Estimates from a network trained on simulations (not calculations).

At the ML-r2SCAN+rVV10 with HSE06 band edges level, Pnnm RuSb2(101) on Pnma CaSc2O4(001) shows a VBO (RuSb2 relative to CaSc2O4) of 3.0 eV.
According to ML-r2SCAN+rVV10 with HSE06 band edges, rhombohedral Sb2Te3(0001)/tetragonal InPS4(100) has a VBO (Sb2Te3 relative to InPS4) of 2.4 eV.
At the ML-r2SCAN+rVV10 with HSE06 band edges level, rhombohedral MoS2(0001)/cubic La2O3(110) shows a VBO (MoS2 relative to La2O3) of 0.1 eV.
According to ML-r2SCAN+rVV10 with HSE06 band edges, hexagonal MoS2(0001)/orthorhombic CsS(101), fit 2 has a VBO (MoS2 relative to CsS) of -0.6 eV.
At the ML-r2SCAN+rVV10 with HSE06 band edges level, cubic InSb(110)/half-Heusler YNiSb(110) shows a VBO (InSb relative to YNiSb) of -0.4 eV.
At the ML-r2SCAN+rVV10 with HSE06 band edges level, Pm-3m SrTiO3(110) on Fd-3m Si(110) shows a VBO (SrTiO3 relative to Si) of -3.0 eV.
At the ML-r2SCAN+rVV10 with HSE06 band edges level, rock-salt NaI(110)/tetragonal GeO2(101) shows a VBO (NaI relative to GeO2) of 1.6 eV.
At the ML-r2SCAN+rVV10 with HSE06 band edges level, trigonal ZrS2(0001)/cubic SrTiO3(100) shows a VBO (ZrS2 relative to SrTiO3) of -0.2 eV.
According to ML-r2SCAN+rVV10 with HSE06 band edges, spinel ZnAl2S4(110)/orthorhombic RbO(001) has a VBO (ZnAl2S4 relative to RbO) of -2.3 eV.
According to ML-r2SCAN+rVV10 with HSE06 band edges, rhombohedral KSmS2(10-14)/tetragonal SrO2(001) (remark: 4f levels left out) has a VBO (KSmS2 relative to SrO2) of 1.1 eV.
At the ML-r2SCAN+rVV10 with HSE06 band edges level, hexagonal WS2(0001)/tetragonal Ga2AsP(112) [zincblende (110)], fit 4 shows a VBO (WS2 relative to Ga2AsP) of 0.0 eV.
At the ML-r2SCAN+rVV10 with HSE06 band edges level, cubic CsCl(110)/tetragonal ZnGeAs2(100) shows a VBO (CsCl relative to ZnGeAs2) of -3.1 eV.
At the ML-r2SCAN+rVV10 with HSE06 band edges level, cubic NaCl(100)/monoclinic BiVO4(11-1), fit 4 shows a VBO (NaCl relative to BiVO4) of -0.8 eV.
According to ML-r2SCAN+rVV10 with HSE06 band edges, SnSe(010) (Cmcm)/orthorhombic InGaN2(100) [wurtzite (11-20)], fit 3 has a VBO (SnSe relative to InGaN2) of 1.3 eV.
At the ML-r2SCAN+rVV10 with HSE06 band edges level, rhombohedral RbLaO2(10-14)/tetragonal Si3Ge(112) [diamond structure (110)] shows a VBO (RbLaO2 relative to Si3Ge) of -2.3 eV.
According to ML-r2SCAN+rVV10 with HSE06 band edges, tetragonal Ba2CaWO6(112)/cubic SrS(100) has a VBO (Ba2CaWO6 relative to SrS) of -1.5 eV.